# Learned estimates of DFT results for materials that may not exist

| Formula | Space group | Method | Remark | Result |
|---|---|---|---|---|
| Gd3MgO | Pm-3m | ML-r2SCAN, quasi-harmonic to first order | - | mean linear thermal expansion coefficient at room temperature from r2SCAN 12 10⁻⁶/K |
| BeMnS₂ | I-42d, no. 122 | ML-DFT (r2SCAN) | - | hole effective mass 1.9 m₀ |
| Ga₀.₅₁Nb₀.₄₉O₁.₉₉ glass | - | ML-r2SCAN+rVV10 | a learned potential made the glass | Young's modulus E 78 GPa |
| ZrNi₂Si₂/CdS(000-1) | - | ML-DFT (r2SCAN) | - | interface energy E_int 0.2 J m-2 |
| CuAu(101) in contact with Sr-terminated orthorhombic perovskite-type SrHfO₃(010) | - | ML-r2SCAN+rVV10 | this method failed a lab check | work of separation 0.9 J m-2 |
| BaSrTi₂O₆(110) (I4mm) [perovskite (100)]/ZrO₂(110) (Fm-3m) heterojunction, coincidence cell 2 | - | ML-r2SCAN+rVV10 with HSE06 band edges | - | band offset VBM(film) − VBM(substrate) 0.2 eV |
| (100)-oriented Al₆Si₂Te₃Se₃O₆ surface | C2, no. 5 | ML-DFT (r2SCAN) | - | ionization potential (IP) 5.5 eV |
| (112)-oriented ZrZn₈Cr₄In₈Mo surface | C2/m, no. 12 | ML-DFT (r2SCAN) | - | surface energy per unit area 1.0 J m-2 |
| LuS(100) (Fm-3m) on top of Na₃OCl(100) (Pm-3m) | - | ML-r2SCAN+rVV10 with HSE06 band edges | this method failed a lab check | n-type barrier height 0.0 eV |
| amorphous Sb27Si15Se58 | - | ML-hybrid DFT (HSE06) | a learned potential made the glass | predicted band gap excluding tail states 2.2 eV |
| NaRuO2 | C2/m | ML-DFT (r2SCAN) | - | free-carrier plasma frequency 1.2 eV |
| In₀.₇₂Ga₀.₁₆W₀.₁₂O₁.₆₈ glass | - | ML-r2SCAN+rVV10 | a learned potential made the glass | Young's modulus E 99 GPa |
| Cs₂KNa₃Al₆Te₁₂ | P4/mcc, no. 124 | ML-DFT (r2SCAN) | - | electron effective mass 0.4 m₀ |
| FeNi₁₅Zn₄ | P4/mmm, no. 123 | ML-DFT (r2SCAN) | - | free-carrier plasma frequency 4.7 eV |
| amorphous Mo36Si48Ta16 | - | ML-DFT (r2SCAN) | a learned potential made the glass | mass density 8.6 g cm⁻³ |
| KPb2IrO6 | Pnnm | ML-DFT (r2SCAN) | - | K0 76 GPa |